Compound  Method  γ_int [J/m²]
SiGe(110)–VSn2 interface  ML-DFT-r2SCAN  0.87
Cd2SeTe(001)–RuO2 interface  ML-DFT-r2SCAN  0.03
3C-SiC(001)–Zr6FeAl2 interface  ML-DFT-r2SCAN  1.54
MnSi on SiGe(001)  ML-DFT-r2SCAN  2.24
RuO2 on c-BN(001)  ML-DFT-r2SCAN  -1.60
CdTe(110)–PdCoO2 interface  ML-DFT-r2SCAN  -1.05
β-Ga2O3(001)–Ti3Pt interface  ML-DFT-r2SCAN  -3.09
InAlAs2(001)–NiSb interface  ML-DFT-r2SCAN  0.90
ZnTe(001)–Pd2B interface  ML-DFT-r2SCAN  0.67
InAs(110)–Hf2Ga3 interface  ML-DFT-r2SCAN  0.73
Ge(001)–Pd2Ga interface  ML-DFT-r2SCAN  0.67
GaN(10-10)–PdCoO2 interface  ML-DFT-r2SCAN  -0.45
Ge(110)–PtPb4 interface  ML-DFT-r2SCAN  0.59
Si(111)–AuGa2 interface  ML-DFT-r2SCAN  0.62
Hf2Ga on ZnSe(001)  ML-DFT-r2SCAN  0.00
PtSn on diamond(001)  ML-DFT-r2SCAN  4.63